Estimates, from a fitted model

The room-temperature ML-estimated photoelectric threshold of RbLi2Sb is 3.00 eV.